Machine-learning estimates.

ML-DFT-r2SCAN run on AuLu6O12 in R-3 finished: density of electronic states at εF = 0.421 per eV per atom
ML-r2SCAN with spin–orbit coupling run on Si2H6S in Pbcn finished: coefficient α of the SOC-induced valence-band spin splitting = 0.0000 eV Å
ML-DFT-r2SCAN run on BaCa2Pd8Ni in P63/mmc finished: −ε1/ε2 at 633 nm = 0.18
ML-DFT-HSE06 run on Li2SrCaN2 in P-3m1 finished: estimated Eg^dir (with SOC) = 2.38 eV
ML-DFT-r2SCAN run on Ba2Tl14Zn3Cu14Ge7Se33 in Fmm2, neutral point defect Va_Cu finished: vacancy-induced change in total magnetic moment = 0.002 μ_B
ML-DFT-r2SCAN run on GaLaPt2 in P-31m finished: bare Drude plasma energy = 4.73 eV
ML-r2SCAN with spin–orbit coupling run on B10H11Cl4GaP2 in Cmc21 finished: spin splitting ΔEVB = 0.32 meV
ML-DD-r2SCANH with spin-orbit coupling run on LaBO3 in P21/c finished: lowest direct band-to-band transition energy minus band gap in DD-r2SCANH = 0.047 eV
ML-DFT-r2SCAN run on Ca2TmSnIr6Pt7 in Cm finished: root mean square (RMS) electron velocity on the Fermi surface = 3.43 ×10⁵ m/s
ML-DFT-r2SCAN run on PdPtZnAl in F-43m finished: imaginary part of the interband dielectric function at 3 eV = 6.08
ML-r2SCAN+rVV10 run on Immm RbO(001) on F-43m GaP(111)A, fit 3 finished: minimum distance across the interface d_min = 3.55 Å
ML-DFT-r2SCAN run on TiWN2 in P4/mmm finished: C11 = 500 GPa
ML-r2SCAN+rVV10 run on CsYZnSe3 in Cmcm finished: elastic anisotropy (universal index) = 1.26
ML-DFT-r2SCAN run on La4MgZnRh2O12 in Cm finished: transverse sound velocity = 2.89 km s⁻¹
ML-DFT-r2SCAN run on Hf3AlIr2 in P4mm finished: imaginary part of the interband dielectric function at 0.75 eV = 33.4
ML-DFT-r2SCAN run on CuPd2Re in Cmcm finished: imaginary part of the interband dielectric function at 0.75 eV = 60
ML-DFT-r2SCAN run on RhGaSi in Ima2 finished: ρ0λ product = 13.1 ×10⁻¹⁶ Ω m²
ML-DFT-r2SCAN run on BaPa3In16 in Im-3m finished: volume = 26.4 A^3/atom
ML-r2SCAN+rVV10 run on amorphous La7Si12Sb81 (remark: a learned potential made the glass) finished: average number of nearest neighbors per atom = 3.7
ML-DFT-r2SCAN run on MgMoC2 in R-3m finished: D(EF) = 0.312 per eV per atom
ML-r2SCAN+rVV10 run on Na2ZnI4 (010) in Pmn21 finished: occupied surface-state energy referenced to the valence band top = 0.270 eV
ML-DFT-r2SCAN run on Zr35Ti28In9Ag5Sn in P4/mmm finished: −ε1/ε2 at 633 nm = 0.16
ML-DFT-r2SCAN run on Ni9CdInSnN3 in P3m1 finished: real part of the dielectric constant at a wavelength of 633 nm = 2.7
ML-DFT-r2SCAN run on TaRu6Ga5 in Cmmm finished: K/μ = 2.16